Crystal, Method, Rigid work of separation [J m⁻²]
monolayer ZrS₂ supported on Ta(111), ML-r2SCAN+rVV10, 3.0